Surrogate-model predictions

Crystal & Method & Remark & Work of separation [J/m²] \\
\hline
P4/mmm FePt(100) on Fd-3m YIr2(111) & surrogate r²SCAN+rVV10 & - & 3.7 \\
rhombohedral Y2C(10-14) on a cubic ThN(100) substrate & surrogate r²SCAN+rVV10 & - & 2.5 \\
monoclinic Nb2Se(001) on a monoclinic NbAs2(20-1) substrate & surrogate r²SCAN+rVV10 & - & 1.9 \\
cubic TbZn(100) on a cubic NaI(100) substrate & surrogate r²SCAN+rVV10 & this method failed a lab check: work of separation & 0.6 \\
rhombohedral Sr3V2O8(0001) on a trigonal BaMg2Bi2(0001) substrate & surrogate r²SCAN+rVV10 & - & 0.8 \\
Tl(0001) on Al-ended Ti2AlC(0001) & surrogate r²SCAN+rVV10 & this method has passed no lab check, and failed one on pairs that react & 1.1 \\
P-43m Cu3TaS4(100) on Fm-3m TbN(100) & surrogate r²SCAN+rVV10 & - & 1.1 \\
monoclinic YTaO4(010) on a hexagonal Li3N(10-10) substrate & surrogate r²SCAN+rVV10 & - & 1.3 \\